| Formula | Symmetry | Theory | ZPVE [meV per atom] |
|---|---|---|---|
| URuSe2O3 | R3 | ML-r²SCAN | 49 |
| La<sub>2</sub>In | P4 | ML-r²SCAN | 14 |